Properties predicted by machine learning for materials that may not exist

ML-r2SCAN+rVV10 run on tetragonal ZnF2 (100)/fcc Ni (111) interface (remark: this method failed a lab check) finished: interfacial work of separation = 1.24 J/m^2